Surrogate-model predictions (not calculations).

* MgNi<sub>2</sub> (P6<sub>3</sub>/mmc, No. 194): ML-r2SCAN meta-GGA heat of formation -0.14 eV/atom
* interface of In<sub>x</sub>Ga<sub>1−x</sub>As (x = 0.3125) with Al<sub>x</sub>Ga<sub>1−x</sub>As (x = 0.875) on InP(001): ML-HSE06+SOC (remark: this method failed a lab check) CBO (second layer − the first layer) 0.62 eV
* P-3m1 HfS2(0001) on Fd-3m La2Hf2O7(110), fit 2: ML-r²SCAN+rVV10 with HSE06 band edges VBO (film − the substrate) -0.07 eV
* hexagonal Tb(0001)/zinc-blende AlSb(110) interface: ML-r²SCAN+rVV10 (remark: this method failed a lab check) work of separation W<sub>sep</sub> 2.02 J/m²
* a-HfSiO<sub>4</sub> with a Pd<sub>3</sub>Ti metal gate, with 4.5 O/nm² at the interface: ML-r2SCAN meta-GGA (remark: a learned potential made the glass; this method failed a lab check) metal gate effective work function 5.19 eV
* Al<sub>3</sub>GaPd<sub>14</sub> (P4/mmm, No. 123), V<sub>Al</sub><sup>0</sup> center, Al-rich regime: ML-r2SCAN meta-GGA formation energy 3.34 eV
* HgMgO<sub>7</sub>P<sub>2</sub> (P-1, No. 2), at a temperature of 300 K: ML-r2SCAN meta-GGA isotopically pure κ<sub>ph</sub> 1.92 W/(m·K)
* monolayer MoS2 on VS2: ML-r²SCAN+rVV10 with HSE06 band edges (remark: this method failed a lab check) Schottky barrier to the conduction band 1.34 eV
* non-crystalline GeTeS (atomic ratio Ge:Te:S = 15:71:14): an ML model of a learned potential mass density (ρ) 5.09 g cm⁻³
* As<sub>2</sub>CuNaO<sub>3</sub>Se(131) slab (Fmm2, No. 42): ML-r2SCAN meta-GGA specific surface energy 0.32 J/m²
* As<sub>2</sub>Fr<sub>2</sub>Sn (Ibam, No. 72), Sn/Fr site exchange, charge: 0: ML-r²SCAN+rVV10 ΔE for site exchange of a nearby atom pair 2.62 eV
* GdSi<sub>12</sub>Y<sub>2</sub>(010) slab (Cm, No. 8): ML-r2SCAN meta-GGA electron work function 4.16 eV
* PdSn3 on BeTe(001): ML-r²SCAN with HSE06 band edges (remark: this method failed a lab check) Schottky barrier to the conduction band 1.78 eV
* ML MoTe<sub>2</sub> supported on VTe<sub>2</sub>: ML-r²SCAN+rVV10 unrelaxed work of adhesion 0.31 J/m²
* Ni(001) on a corundum-type Ga<sub>2</sub>O<sub>3</sub>(0001) substrate: ML-r²SCAN+rVV10 with HSE06 band edges Schottky barrier to the conduction band 1.57 eV
* Pnma Sb2S3(100) on F-43m TiNiSn(100): ML-r²SCAN+rVV10 with HSE06 band edges VBO (film − the substrate) -0.61 eV
* CrCu<sub>2</sub>La<sub>4</sub>O<sub>12</sub>W (C2, No. 5): ML-r²SCAN+U m<sub>e</sub>* 2.9 mₑ
* Fe<sub>2</sub>GeMg<sub>5</sub> (Pbam, No. 55): ML-r2SCAN meta-GGA Drude plasma frequency 2.59 eV
* Ca<sub>2</sub>LiN<sub>4</sub>Tc(10-2) slab (P2<sub>1</sub>/m, No. 11), from the bulk band edges: ML-r2SCAN meta-GGA IP 3.56 eV
* SrGaBSe4 (Cm): ML-r2SCAN meta-GGA modulus of rigidity (G) 17.4 GPa
* AsCd<sub>2</sub>Ge<sub>2</sub>P<sub>3</sub> (C2, No. 5): ML-r2SCAN meta-GGA isotropic average of the lattice thermal conductivity tensor at 300 K without isotopic disorder (phonon Boltzmann equation, r2SCAN meta-GGA) 10.9 W/(m·K)
* VSn2 on InGaP2(001): ML-r2SCAN meta-GGA interfacial energy σ 0.62 J/m²
* ZnV4S8 (F-43m): ML-r²SCAN, averaged at 300 K, over all directions average hole effective mass 3.23 mₑ
* RbBeYCl4 (P21/m): ML-r²SCAN+rVV10 predicted band-gap energy 1.15 eV